Estimates for ideal, clean interfaces

Calculations on Ni5Ge3 (100) [C2] grown on Ge (111) [Fd-3m] with ML-r²SCAN+rVV10 (remark: this method failed a lab check: work of separation) yield an ideal work of separation of 2.5 J m⁻².
Calculations on HoTl (110) [Pm-3m] grown on LaMg3 (110) [Fm-3m] with ML-r²SCAN+rVV10 yield an ideal work of separation of 1.9 J m⁻².